Predictions of a model fitted to DFT for known or invented materials (not first-principles results).

When O vacancy diffusion in Bi2Pt2O7 (space group #164) (path: the easiest) is calculated with ML-r2SCAN on a learned potential's paths, the migration barrier is 1.37 eV.
We ran ML-DFT (r2SCAN) on V2Mn (space group #164) and found that its plasma frequency is 4.37 eV.
When Ba3Fe2Co2Bi2O15 (space group #1) is calculated with ML-r2SCAN+U, the predicted band gap is 0.64 eV.
We ran ML-HSE06+SOC on the Al0.875Ga0.125As0.1875P0.8125/AlAsP (P content 43.75%) heterojunction, coherently strained to (001)-oriented AlP (remark: this method failed a lab check) and found that its hole barrier from the first layer into the second is -0.21 eV.
We ran ML-DFT (r2SCAN) on amorphous SiO2/HfO2 with an oxide layer of 75% Th and 25% Ga (remark: a learned potential made the glass; this method failed a lab check; the HfO2 is largely crystalline) and found that its threshold shift is -0.291 V.
We ran ML-r2SCAN+U on Cu2Cd(BO3)2 (space group #121) and found that its predicted band gap is 1.97 eV.
We ran ML-DFT (r2SCAN) on Ti5Al7GaIr4 (107) (space group #139) and found that its work function is 4.44 eV.
When ZnNiCr4O8 (space group #167) is calculated with ML-r2SCAN+U, the hole mass is 6.8 m_e.